Output of a DFT surrogate for real and hypothetical materials (not calculations):

ML-r2SCAN run on monoclinic Lu2AsSn2 (space group C2/m) finished: cohesive energy (E_coh) = 4.44 eV atom⁻¹
ML-r2SCAN run on monoclinic GaNbSiN4 (space group P2_1/c) finished: crystallographic density Dx = 4.87 g/cm3